Estimated by a model fitted to DFT

MgO (Fm-3m), Zr on Mg's site next to a vacancy of O
functional: estimated HSE06 hybrid DFT
remark: shallow levels aren't counted
trap level E_t − E_v (+4/+3): 1.61 eV

quartz (SiO2) (P3221, no. 154), Cu interstitial adjacent to a Mg-on-Si substitution
functional: ML-HSE06 hybrid DFT
remark: shallow levels aren't counted
trap level E_t − E_v (0/−1): 2.83 eV

wurtzite GaN (P63mc), vacancy of N next to a vacancy of N
functional: surrogate HSE06 hybrid DFT
remark: shallow levels aren't counted
trap level E_t − E_v (+4/+2): 0.1 eV

alpha-Al2O3 (R-3c, no. 167), Al vacancy adjacent to a Li-on-Al substitution
functional: ML-predicted HSE06 hybrid DFT
remark: shallow levels aren't counted
trap level E_t − E_v (0/−1): 1.61 eV

cubic BN, Cl interstitial adjacent to a Be-on-B substitution
functional: surrogate HSE06 hybrid DFT
remark: shallow levels aren't counted
trap level E_t − E_v (−1/−2): 4.9 eV

cubic CaF2 (Fm-3m, no. 225), F vacancy adjacent to a Sn-on-Ca substitution
functional: ML-predicted HSE06 hybrid DFT
remark: shallow levels aren't counted
trap level E_t − E_v (0/−1): 7.53 eV

α-SnO (P4/nmm), Al on Sn's site next to S on O's site
functional: estimated HSE06 hybrid DFT
remark: shallow levels aren't counted
trap level E_t − E_v (+1/0): 0.27 eV

monoclinic ordered Hf0.5Zr0.5O2 (Pc, no. 7), Cr interstitial adjacent to a Cr interstitial, atomically ordered alloy
functional: ML-predicted HSE06 hybrid DFT
remark: shallow levels aren't counted
trap level E_t − E_v (+6/+4): 1.61 eV

monoclinic ZrO2 (P21/c), Ga on Zr's site next to In on Zr's site
functional: ML-predicted HSE06 hybrid DFT
remark: shallow levels aren't counted
trap level E_t − E_v (0/−2): 1.38 eV

rutile SnO2 (P42/mnm, no. 136), N-on-O substitution adjacent to a N-on-O substitution
functional: ML-predicted HSE06 hybrid DFT
remark: shallow levels aren't counted
trap level E_t − E_v (+3/+2): 1.4 eV

rhombohedral perovskite AlLaO3, Li interstitial adjacent to a Ti-on-La substitution
functional: estimated HSE06 hybrid DFT
remark: shallow levels aren't counted
trap level E_t − E_v (+1/0): 4.33 eV

baddeleyite-type HfO2, N interstitial adjacent to a Si-on-O substitution
functional: estimated HSE06 hybrid DFT
remark: shallow levels aren't counted
trap level E_t − E_v (+3/+1): 2.78 eV

ZrSiO4 (I41/amd), Hf on Zr's site next to interstitial F
functional: ML-HSE06 hybrid DFT
remark: shallow levels aren't counted
trap level E_t − E_v (−1/−2): 6.34 eV

zinc-blende InP (F-43m), As on In's site next to Cl on P's site
functional: ML-HSE06 hybrid DFT
remark: shallow levels aren't counted
trap level E_t − E_v (+1/0): 1.13 eV

4H-SiC, Cu interstitial adjacent to the C vacancy
functional: estimated HSE06 hybrid DFT
remark: shallow levels aren't counted
trap level E_t − E_v (0/−1): 2.27 eV

zinc-blende GaAs (F-43m, no. 216), Be interstitial adjacent to an In-on-Ga substitution
functional: estimated HSE06 hybrid DFT
remark: shallow levels aren't counted
trap level E_t − E_v (+2/0): 1.02 eV